# A fitted model's guesses for known or invented materials (not first-principles results)

We ran ML-RPBE on the (011̄1) face of HgIn₄Te₃ [P3̄m1, #164] and found that its adsorption energy of N by RPBE is 1.73 eV.
When Ni₃SiO₄F₂ [Pnma, #62] is calculated with ML-r2SCAN+U and HSE06, the electronic permittivity is 3.15.